Surrogate-model predictions

Task: estimate the estimated r2SCAN+rVV10 result for Ti₅Si₄(001) (P4₁2₁2)/LaOCl(001) (P4/nmm) (remark: this method failed a lab check: work of separation).
Answer: interface separation energy 0.69 J/m²

Task: estimate the estimated r2SCAN+rVV10 result for P4/mmm TaRu(111) on Fm-3m NiSi2(110).
Answer: interface separation energy 4 J/m²

Q: What does estimated r2SCAN+rVV10 give for Na₂S(110) (Fm3̄m)/La₂O₂S(011̄1) (P3̄m1)?
A: The interface separation energy is 0.57 J/m².

Q: What does estimated r2SCAN+rVV10 give for Cu₂SiS₃(010) (Cc)/AlO₂H(100) (Pnma)?
A: The interface separation energy is 0.29 J/m².